According to ML-DFT-r2SCAN, AlGaAs2(001) with a RuGa overlayer has an interfacial energy of 0.9 J/m^2.

At the ML-DFT-r2SCAN level, Ti5Ge3 on Si(001), with segregated Mg shows an interfacial energy of 0.7 J/m^2.

According to ML-DFT-r2SCAN, Sc on Ge(001) has an interfacial energy of -3.3 J/m^2.

According to ML-DFT-r2SCAN, Si(111) with a NbN overlayer has an interfacial energy of 0.4 J/m^2.

At the ML-DFT-r2SCAN level, AlP(110) with an Ag overlayer shows an interfacial energy of 1.1 J/m^2.

At the ML-DFT-r2SCAN level, InP(110) with a LaPd3 overlayer shows an interfacial energy of -0.1 J/m^2.

At the ML-DFT-r2SCAN level, β-Ga2O3(100) with an Au3Zn overlayer shows an interfacial energy of 1.1 J/m^2.

According to ML-DFT-r2SCAN, GaAs(001) with a TaPt3 overlayer has an interfacial energy of 1.0 J/m^2.

At the ML-DFT-r2SCAN level, TiGe2 on 6H-SiC(000-1) shows an interfacial energy of 1.6 J/m^2.

According to ML-DFT-r2SCAN, Ga2AsP(110) with an Er overlayer has an interfacial energy of -3.3 J/m^2.

At the ML-DFT-r2SCAN level, GaSb(001) with a NiSb overlayer shows an interfacial energy of 0.8 J/m^2.

At the ML-DFT-r2SCAN level, Si(001) with a Ni2Ge overlayer shows an interfacial energy of 0.4 J/m^2.

According to ML-DFT-r2SCAN, BeTe(110) with a CoAl overlayer has an interfacial energy of 1.4 J/m^2.

According to ML-DFT-r2SCAN, AlSb(001) with an YAu overlayer has an interfacial energy of 0.0 J/m^2.

According to ML-DFT-r2SCAN, AlN(000-1) with a TiGe2 overlayer has an interfacial energy of 2.0 J/m^2.

According to ML-DFT-r2SCAN, Ni2In on InGaP2(001) has an interfacial energy of 0.0 J/m^2.

According to ML-DFT-r2SCAN, Yb3Ge5 on AlAs(001) has an interfacial energy of 0.2 J/m^2.

According to ML-DFT-r2SCAN, CdS(000-1) with a NbPtSi overlayer has an interfacial energy of 1.0 J/m^2.

According to ML-DFT-r2SCAN, ZrN on GaP(110) has an interfacial energy of 1.6 J/m^2.

At the ML-DFT-r2SCAN level, InGaAs2(001) with a TiAl3 overlayer shows an interfacial energy of 0.9 J/m^2.

According to ML-DFT-r2SCAN, BeTe(110) with an YNi overlayer has an interfacial energy of -0.9 J/m^2.

According to ML-DFT-r2SCAN, Si(001) with an IrTe2 overlayer has an interfacial energy of 0.5 J/m^2.

At the ML-DFT-r2SCAN level, 6H-SiC(0001) with a Mg2Er overlayer shows an interfacial energy of 0.9 J/m^2.

At the ML-DFT-r2SCAN level, BP(110) with a Ni2Ga3 overlayer shows an interfacial energy of 1.9 J/m^2.